Crystal & Space group & Case & Method & Ionization potential (IP) [eV] \\
\hline
Ga3KPHSO8 & P2_1 & (0 0 1) face, from the bulk band edges & ML-HSE06 & 7.1 \\
B2H28C11N10 & Fddd & (1 0 1) face, from the bulk band edges & ML-r2SCAN+rVV10 & 5.9 \\
LiMnO2 & Pmmn & (001) surface, from the bulk band edges & ML-r2SCAN & 4.3 \\
Ca3C3Se & P1 & (1 0 -2) face, from the bulk band edges & ML-HSE06 & 3.4 \\